Machine-learned estimates follow: all values approximate what the named method would give, and none is a calculation or measurement. Some random noise has been added.

Note that the surrogate HSE06 binding energy of the added interstitial for a single Nb interstitial added to a complex of one vacancy and three Ge on adjoining lattice sites in silicon (remark: all defects neutral) is about 2.35 eV.
Applied to an interface between YSi (CrB type) and SiGe(001) containing a single N interstitial (remark: an idealized interface), surrogate r2SCAN gives the dopant segregation energy as -2.54 eV.
Surrogate HSE06 puts the pair stabilization energy (energy saved by combining two neutral defects into a neutral complex) for Be at a site normally held by Cu adjacent to an extra Ta atom between lattice sites in Cu2O at about 0.2 eV.
The table lists the surrogate r2SCAN dopant segregation energy (best interface site relative to the semiconductor interior, negative if the interface is preferred) for the Sn/Si(001) interface with one Pt atom in an interstitial position (remark: an idealized interface) as -2.3 eV.
We report the surrogate r2SCAN relaxed interfacial work of separation for Cu(111) bonded to MoO2(010) (tugarinovite structure) with Cr at 2.5 atoms per nm² in between (remark: not checked against measurements) as about 1.0 J/m².
Here the work of separation for an interface holding O at 2/3 monolayer coverage between Au(111) and VB(101) (CrB structure) (remark: this method has passed no lab check, and failed one on pairs that react) is given by surrogate r2SCAN+rVV10 as 0.43 J/m².
Going by surrogate HSE06, the defect-pair binding energy for a pair of adjacent defects in monoclinic HfO2 comprising Y substituting for Hf and one N atom in an interstitial position (remark: all defects neutral) should be about 1.69 eV.
Our surrogate HSE06 estimate of the neutral complex binding energy for a pair of adjacent defects in zinc-blende ZnSe comprising N on the Se sublattice and the V_Zn defect is about -0.2 eV.
